glassy GeSi (atomic ratio Ge:Si = 8:92) was studied in ML-r²SCAN (remark: a learned potential made the glass), where its static dielectric constant equals 15. Within ML-r²SCAN, glassy Sr₂₇.₈Nb₁₀.₂Ti₂.₉O₅₉.₁ (remark: a learned potential made the glass) is found to have a static dielectric constant of 15. glassy Ba₁₉.₃Si₁₃.₆In₈.₂O₅₈.₈ was studied in ML-r²SCAN (remark: a learned potential made the glass), where its static dielectric constant equals 12. glassy Hf₂₉.₅Pb₄.₂Ti₁O₆₅.₃ was studied in ML-r²SCAN (remark: a learned potential made the glass), where its static dielectric constant equals 20.